Calculated results with some random noise added

[approximate HSE06] InGaZnO4 (P2/m), O vacancy, an ordered alloy: energy of the +2/0 transition below the conduction band bottom = 0.43 eV